formula	functional	remark	energy of formation ΔE_f [eV atom⁻¹]
a-GeAsTe (atomic ratio Ge:As:Te = 20:28:52)	ML-r2SCAN+rVV10	a learned potential made the glass	0.1